Approximate values from a learned model for materials that may not exist:

largely disordered NiCr gate on HfO₂ | ML-DFT (r2SCAN) (remark: a learned potential made the glass; this method failed a lab check) | gate electrode EWF 4.20 eV
largely disordered RuZr on amorphous HfO2 with 2 O/nm² between them | ML-DFT (r2SCAN) (remark: a learned potential made the glass; this method failed a lab check) | gate electrode EWF 3.78 eV
Au3Mo on amorphous HfO2 | ML-DFT (r2SCAN) (remark: a learned potential made the glass; this method failed a lab check) | gate electrode EWF 4.59 eV
W₃Ta gate on Al₂O₃, with 7 interfacial O atoms per nm² | ML-DFT (r2SCAN) (remark: a learned potential made the glass; this method failed a lab check) | gate electrode EWF 4.67 eV